# Output of a DFT surrogate (not first-principles results)

With ML-r²SCAN, we obtain for amorphous Al79Si21 oxynitride with 12% N (remark: a learned potential made the glass) a predicted bandgap energy with band tails included of 3.59 eV.

With ML-HSE06, we obtain for amorphous Si77Ti23 oxide (remark: a learned potential made the glass) a predicted bandgap energy with band tails included of 5.03 eV.

With ML-HSE06, we obtain for amorphous Ta49Si38Al13 oxide (remark: a learned potential made the glass) a predicted bandgap energy with band tails included of 4.89 eV.

With ML-HSE06, we obtain for amorphous Si0.91Al0.05Y0.04Ox (remark: a learned potential made the glass) a predicted bandgap energy with band tails included of 6.25 eV.

Calculations on amorphous Se0.51As0.39Ga0.1 with ML-r2SCAN+D3 (remark: a learned potential made the glass) yield a predicted band gap excluding tail states of 1.58 eV.

With ML-r²SCAN, we obtain for amorphous Sr68Ge32 oxide (remark: a learned potential made the glass) a predicted bandgap energy with band tails included of 3.47 eV.

Calculations on amorphous Si0.35Sr0.25Al0.24Mg0.16Ox with ML-r²SCAN (remark: a learned potential made the glass) yield a predicted bandgap energy with band tails included of 4.22 eV.

With ML-HSE06, we obtain for non-crystalline Si–Ta–Y–O–N (18.9 at.% Si, 11.1 at.% Ta, 5.7 at.% Y, 45 at.% O and 19.3 at.% N) (remark: a learned potential made the glass) a predicted bandgap energy with band tails included of 3.68 eV.